Rough figures, taken from calculations and perturbed at random

- baddeleyite-type HfO2, Sr-W pair (Sr_Hf–W_Hf): approximate HSE06 hybrid DFT (remark: the host may rearrange around Sr_Hf–W_Hf(+2); the host may rearrange around Sr_Hf(0)) association energy ((Sr_Hf–W_Hf)^{••} from Sr_Hf^{×} + W_Hf^{••}, energy released on pairing) 0.53 eV
- 4H-SiC, Ti-C pair (Ti_Si–C_i): approximate HSE06 hybrid DFT double acceptor level (−1/−2) below E_c 0.37 eV
- baddeleyite (ZrO2), Hf-N pair (Hf_Zr–N_O): approximate HSE06 hybrid DFT (remark: Hf_Zr–N_O(+5) may not be converged) association energy ((Hf_Zr–N_O)^{•••••} from Hf_Zr^{×} + N_O^{•••••}, energy released on pairing) 0.1 eV
- alpha-Al2O3, Zn-vacancy pair (Zn_Al–V_Al): approximate HSE06 hybrid DFT (remark: Zn_Al–v_Al can rearrange into a lower defect) triple acceptor level (−2/−3) above E_v 2.06 eV